Estimated by a model fitted to DFT

| Compound | Symmetry | Case | Theory | Result |
|---|---|---|---|---|
| HfSiO4 | I41/amd | Mg on the Hf sublattice and the Mn-on-Si substitution side by side | ML-HSE06 | binding energy in the neutral charge state 2.38 eV |
| Ge-I | - | Fe interstitial paired with C at an interstitial site at nearest-neighbour distance | estimated HSE06 | binding energy (positive if they attract) (C_i(0) + Fe_i(+1) → C_i–Fe_i(+1)) 0.92 eV |
| quartz-type GeO2 | - | Sr-on-Ge substitution and Ga substituting for Ge on neighbouring sites | ML-HSE06 | complex binding energy for total charge -1 1.01 eV |
| In0.5Ga0.5As, with In and Ga in alternate (001) planes (the real alloy is mostly random) | - | W substituting for In immediately neighbouring interstitial Co | estimated HSE06 | binding energy when E_F lies at the conduction band's bottom 0.04 eV |